Predictions of a model fitted to DFT for real and hypothetical materials (not simulated directly).

With ML-r²SCAN+rVV10, we obtain for B₂C₅LiN [Amm2] a predicted band gap of 0.40 eV.
Calculations on CoMnZn₆ [Fm3̄m] with ML-r2SCAN meta-GGA yield a bulk modulus of 108 GPa.
Calculations on Te on Cd's site in Cd3BeTe4 [I-42m] with ML-HSE06 hybrid DFT (remark: further charges may be stable) yield a transition level above valence band (+1/0) of 0.43 eV.
Calculations on H₁₈N₂O₉P₂Se₄Zn [P1̄] with ML-r²SCAN+rVV10 yield a bulk modulus of 23.3 GPa.
With ML-r²SCAN+rVV10, we obtain for a neutral Te monovacancy in GaLaMgTe₄ [I222] (Te-rich limit) a formation energy of 2.10 eV.
With ML-r2SCAN meta-GGA, we obtain for a neutral Co monovacancy in Co₂SiV₂ [P4/mbm] (Co-rich limit) a formation energy of 1.61 eV.
With ML-r²SCAN with HSE06 band edges, we obtain for a N-for-O substitution in La₃O₁₄PrSn₄ [R3̄m] (remark: further charges may be stable; 4f levels left out) a transition level above valence band (0/-1) of 2.17 eV.
With ML-r2SCAN meta-GGA, we obtain for the (110) surface of Cu2HgGe2Se4S2 [Pmn21] an ionization energy of 5.27 eV.